Estimates from a network trained on simulations for real and hypothetical materials (not first-principles results):

Calculations on the (119) surface of TiRhPt3 (C2/m) with an ML model of the study of adsorption in HSE06 (starting from r²SCAN+rVV10's structures) yield a hybrid-DFT (HSE06) adsorption energy for *S of -2.19 eV.
Calculations on the (110) surface of BaAg2Si (Fm-3m) with ML-RPBE yield a RPBE ΔE_ads(*O) of -1.09 eV.
Calculations on a (110)-oriented surface of CrPd9Au2 (P4/mmm) with ML-DFT-r2SCAN yield a r²SCAN adsorption energy of OH of -0.17 eV.
With ML-RPBE, we obtain for a (20-21)-oriented surface of Ta11CoSi2B5 (P-62m) a RPBE ΔE_ads(*H) of -1.06 eV.
Calculations on a (110)-oriented surface of Hf2Ti2Ga2N5 (P42/mnm) with ML-RPBE yield a RPBE ΔE_ads(*N) of -0.21 eV.
Calculations on a (010)-oriented surface of LaIrZn (P21/c) with an ML model of the study of adsorption in HSE06 (starting from r²SCAN's structures) yield a HCOO adsorption energy (HSE06) of -2.99 eV.
Calculations on the (10-10) surface of Er2AlC (P63/mmc) with ML-RPBE yield a CO adsorption energy using the revised PBE functional of Hammer, Hansen and Nørskov of -1.49 eV.
With an ML model of the study of adsorption in HSE06 (starting from r²SCAN's structures), we obtain for a (211)-oriented surface of ThTi6N2 (P-421m) a hybrid-DFT (HSE06) adsorption energy for *O of -3.65 eV.
With an ML model of the study of adsorption in HSE06 (starting from r²SCAN's structures), we obtain for the (111) surface of Ba2CuTe3 (Pnma) a hybrid-DFT (HSE06) adsorption energy for *H of -0.10 eV.
With an ML model of the study of adsorption in HSE06+D4 (starting from r²SCAN's structures), we obtain for a (211)-oriented surface of MnRuSn (F-43m) a ΔE_H* (HSE06+D4) of -0.76 eV.
Calculations on a (100)-oriented surface of ordered In0.75Al0.25Sb (P-43m) with an ML model of the study of adsorption in HSE06+D4 (starting from r²SCAN's structures) yield a ΔE_O* (HSE06+D4) of 0.12 eV.
With ML-DFT-r2SCAN, we obtain for a (10-1)-oriented surface of La3NiIr2 (P21/m) a H adsorption energy (r2SCAN) of -0.83 eV.